Machine-learning estimates for materials that may not exist

- NiZn$_{15}$ (No. 187), (0001)-oriented surface: ML-DFT-r2SCAN work function Φ 4.4 eV